{"formula": "NbW4Cr", "sg": "C2/m", "xc": "ML-r2SCAN", "R at λ = 650 nm [%]": 59.3}
{"formula": "Ir5Pt2Ag intermetallic", "sg": "I4/mcm", "xc": "ML-r2SCAN", "R at λ = 650 nm [%]": 76.5}
{"formula": "dysprosium rhodium silicide (DyRh2Si2)", "sg": "I4/mmm", "xc": "ML-r2SCAN", "R at λ = 650 nm [%]": 58.2}
{"formula": "copper gallium silicide (Cu4GaSi)", "sg": "C2/m", "xc": "ML-r2SCAN", "R at λ = 650 nm [%]": 67.8}